- titanium niobium boride (TiNb3B4) (space group Pm-3m): ML-PBEsol + SOC resistivity at 300 K 12.1 μΩ cm
- Co2Si on Ge(100): ML-r²SCAN interface energy 1.44 J/m²
- La2GaSbO7 (space group Imma), temperature: 300: ML-r²SCAN mean lattice thermal conductivity with one isotope of each element at 300 K by the Boltzmann equation in r2SCAN 3.3 W/(m K)
- potassium silver antimonide (K3Ag3Sb2) (space group R-3m), strontium dopant on a silver site (Sr_Ag), under the most favorable growth conditions for the defect: ML-r2SCAN+rVV10 with HSE06 band edges (remark: further charges may be stable) formation energy with Fermi level in mid gap 2.12 eV
- Ce(001)/HfSiO4(101) interface: ML-r2SCAN+rVV10 with HSE06 band edges electron barrier 2.37 eV
- sodium thulium indium selenide (Na3Tm2InSe6) (space group C2/m), zirconium dopant on a thulium site (Zr_Tm): ML-HSE (remark: further charges may be stable; 4f levels left out) transition level above valence band (+1/0) 1.85 eV
- Cu2Lu2TeSe3 (space group R3): ML-HSE06 with spin-orbit coupling where it matters, averaged at 300 K, over all directions mean hole mass in HSE06 0.50 mₑ
- CsKU3TaO12 (space group Imm2): ML-HSE electronic permittivity 4.10
- Li2CuPSe4 (space group I-4): ML-r2SCAN+U (remark: without LO-TO splitting) highest zone-center phonon frequency 419 cm⁻¹
- yttrium aluminum oxide (Y3AlO6) (space group Cmc21), magnesium dopant on an aluminum site (Mg_Al): ML-HSE (remark: further charges may be stable) transition level above valence band (0/-1) 0.77 eV
- largely disordered Mg3Nb on top of a-Al2O3: ML-r²SCAN (remark: a learned potential made the glass) unrelaxed work of separation 2.41 J/m²
- cesium thallium telluride (CsTlTe2) (space group I4/mcm): ML-r2SCAN+rVV10 shear modulus 10.7 GPa
- cadmium zirconium oxide (Cd2ZrO4) (space group C2/m): ML-r²SCAN mean linear thermal expansion at 300 K 6.5 ppm/K
- FeCo2Si on AlN(0001): ML-r²SCAN interface energy 3.43 J/m²
- LaSbO4 (space group C2/c), missing oxygen atom (v_O): ML-DD-RSH-CAM (remark: further charges may be stable) transition level above valence band (+1/0) 3.35 eV
- iron copper iridium oxide (Fe3Cu3IrO12) (space group P-31m), Fe–Ir exchange defect, charge: 0: ML-r2SCAN+U energy to exchange two nearby atoms 0.30 eV
- BL PbF4: ML-r2SCAN+rVV10 (remark: this method failed a lab check) work of separation 0.437 J/m²
- TiTaCuAu intermetallic (space group P4mm): ML-r²SCAN estimated band gap 0.00 eV
- tetragonal FePt(100)/cubic Ho2O3(110) Schottky contact: ML-r2SCAN+rVV10 with HSE06 band edges (remark: this method failed a lab check; 4f levels left out) electron barrier 1.66 eV
- VMn2NiP2 (space group Pmc21): ML-r²SCAN estimated band gap 0.00 eV
- single-layer GaS/Rh(111) interface: ML-r2SCAN+rVV10 with HSE06 band edges (remark: this method failed a lab check) electron barrier 1.00 eV
- monolayer phosphorene on CoSi2(111): ML-r2SCAN+rVV10 with HSE06 band edges (remark: this method failed a lab check) electron barrier 0.56 eV
- NaMg2V9NiO20 (space group P-1): ML-r2SCAN+U mean electron effective mass 8.7 electron masses
- cubic Pd(111)/cubic BN(110) Schottky contact: ML-r2SCAN+rVV10 with HSE06 band edges (remark: this method failed a lab check) electron barrier 3.14 eV